## amorphous Si39Sb30Cd31
ML-r²SCAN with HSE06's shift results
remark: a learned potential made the glass; this method failed a lab check
estimated Tauc gap: 0.55 eV